# Learned estimates of DFT results for materials that may not exist (not first-principles results)

[ML-r2SCAN+U+rVV10] Hf2Ga3Si2O12 [P21/c]: bulk elastic modulus = 147 GPa
[ML-r2SCAN meta-GGA] NiNbGeSi [P-3]: enthalpy of formation = -0.46 eV/atom
[ML-r2SCAN meta-GGA] amorphous Co85B6P9 (remark: a learned potential made the glass): E_form = 0.01 eV/atom
[ML-r2SCAN meta-GGA] AlGaN2 (000-1)–HfCo2 interface: interface energy per unit area = 0.38 J/m²
[ML-r2SCAN+rVV10 with HSE06 band edges] BaScAuTeSe2 [Cmcm], vacant barium site (VBa) (remark: further charges may be stable): charge-state transition level (0/1-) referenced to the VBM = 0.00 eV
[ML-r2SCAN+rVV10 with HSE06 band edges] cubic MgPd (110) on top of orthorhombic Ca2Ge (001) (remark: this method failed a lab check): ΦBn = 0.60 eV
[ML-r2SCAN meta-GGA] amorphous (Al2O3)0.265(Bi2O3)0.25(HfO2)0.485 (remark: a learned potential made the glass): zero-frequency dielectric constant = 18.2
[ML-r2SCAN meta-GGA] (10-14)-oriented AcCrO3 surface [R-3c]: surface energy σ = 1.51 J/m²
[ML-r2SCAN meta-GGA] Ca3PN [Pm-3m], (110) surface: ionization potential = 1.89 eV
[ML-HSE06 hybrid DFT] CsK3Hg2Sn2 [Pm]: predicted band gap Eg = 0.48 eV
[ML-r2SCAN+rVV10] K(110) on SrO(001) (rock salt structure) (remark: this method failed a lab check): work of separation = 0.20 J/m²
[ML-r2SCAN+rVV10] Ba8In5Bi8Sb3P3 [P2_1/m]: predicted band gap Eg = 0.00 eV